None of the values below was calculated or measured; each is a machine-learned estimate of what the named method would yield. Some random noise has been added.

The value we adopt for the ML-r2SCAN segregation energy (minimum dopant energy over interface sites minus its energy within the semiconductor) of a single H interstitial at the plane of contact between TiSi and Ge(111) (remark: an idealized interface) is -1.38 eV.
The predicted segregation energy (final minus initial energy as the dopant leaves the semiconductor interior for the best interface site) for N on the Si sublattice sitting between the IrGa film and the Si(110) surface (remark: an idealized interface), using ML-r2SCAN, is -2.4 eV.
In the ML-r2SCAN description of Te substituting for Si placed at the Ca-on-Si(111) interface (remark: an idealized interface), the energy of segregation (dopant at the optimal interface site minus dopant in the semiconductor) is -1.58 eV.
For the binding energy of the Zr_i defect with a single Fe interstitial as its nearest neighbour in bulk 2H-WS2 (remark: all defects neutral), ML-HSE06 yields about 0.72 eV.
ML-r2SCAN+rVV10 | the Pd(111)/SiO2(101) (α-cristobalite structure) interface after the addition of P impurities at 3.7e14 cm⁻² (remark: this method failed a lab check: a work of adhesion's change between two substrates) | work of separation (relaxed separated slabs minus the joined interface, per unit area, with the impurity on its preferred side) | 0.4 J/m2
The short answer is that the ML-HSE06 trapping energy (energy released when the neutral cluster binds one more neutral interstitial) for interstitial Ti held at a vacancy with four S on neighbouring lattice sites in silicon is 0.8 eV.
For the best-site segregation energy (interface minus semiconductor interior) for Ge on a host lattice site at the interface of Si(111) with an overlayer of YS (remark: an idealized interface), the ML-r2SCAN value is -0.2 eV.
We consider a single Pd interstitial located at the Si(110)/Pt2Si boundary (remark: an idealized interface), for which the ML-r2SCAN interface segregation energy (referenced to the dopant inside the semiconductor, negative if the best interface site attracts it) is about -1.20 eV.
In the ML-HSE06 description of an extra Mn atom between lattice sites adjacent to interstitial H in bulk 2H-WS2, the binding energy (separated minus paired, all defects neutral) is about 1.8 eV.
If ML-r2SCAN is used for the Cl interstitial sitting between the Co film and the Ge(110) surface (remark: an idealized interface), the resulting segregation energy (energy change on moving the dopant from inside the semiconductor to its most stable interface site) is about -2.4 eV.
Note on Au(001) in contact with Hf-ended SrHfO3(101) (orthorhombic perovskite structure) across an interface containing 1.1e15 atoms/cm² of F (remark: this method failed a lab check: a work of adhesion's change between two substrates): work of adhesion (energy per area to part the interface into relaxed surfaces, leaving the impurity where the energy is lower) with ML-r2SCAN+rVV10 is about 2.4 J/m2.
In the ML-r2SCAN description of the TiAl(101)-on-Ti-ended Ti2SnC(0001) (211 MAX structure) interface carrying N at 10.9 atoms per nm² (remark: not checked against measurements), the separation energy per unit area (after relaxation, impurity kept on the side that minimizes the energy) is 4.30 J/m².
What does ML-r2SCAN+rVV10 give for the relaxed separation work of an overlayer of Pt(001) on LiNbO3(11-20) (lithium niobate structure) with 7.3e14 atoms/cm² of Zr at the buried interface (remark: this method failed a lab check: a work of adhesion's change between two substrates)? 2.3 J/m2.
Applied to one In atom in place of a host Si atom at the interface of Mo on Si(110) (remark: an idealized interface), ML-r2SCAN gives the interface segregation energy (lowest-energy interface site minus semiconductor bulk site) as about -1.0 eV.
